formula, space group, system, functional, remark, result
MgNiPdF6, P-31c, "neutral F vacancy, F-rich", ML-r2SCAN, -, formation energy 4.79 eV
monoclinic Ca2 O6 Pt1 Sc1, P21/c, "neutral missing Sc atom (VSc), Sc-rich", ML-r2SCAN, -, formation energy 11.36 eV
orthorhombic In12 Ir1 La1 Mg4 Rh3, Pmma, -, ML-r2SCAN, -, formation energy -0.43 eV per atom
trigonal As1 Ge5 Nb3 Se9 (10-11) surface, P-3, -, ML-r2SCAN+rVV10, -, work function 4.84 eV
orthorhombic Pd1 Sn1 Y1, Pnma, -, ML-PBEsol, -, phonon-limited resistivity at 300 K 35.2 μΩ cm
Pt3Zn in contact with SiO2, -, -, ML-r2SCAN, a learned potential made the glass, unrelaxed work of separation 0.43 J/m²
Sb, R-3m, dilute Zr solute, ML-r2SCAN+rVV10, -, heat of solution from its element 0.27 eV
RbAl(NH2)4, P4/n, -, "ML-r2SCAN, quasi-harmonic to first order", -, mean linear thermal expansion at 300 K by r2SCAN 29.9 10⁻⁶/K
cubic Al24 Ga1 In7 P32 (110) surface, P-43m, -, ML-r2SCAN, -, surface energy 0.97 J/m²
α-Ti3SiC2(0001)/monoclinic Lu2WO6(001), -, -, ML-r2SCAN+rVV10 with HSE06 band edges, this method failed a lab check, electron barrier 0.57 eV
rhombohedral Ca2 Pb1 Sn1 Te4 (11-20) surface, R-3m, -, ML-r2SCAN, -, surface energy 0.39 J/m²
melt-quenched amorphous Si0.21Sb0.06Te0.49Se0.24, -, -, ML-r2SCAN+rVV10, a learned potential made the glass, formation energy -0.10 eV/atom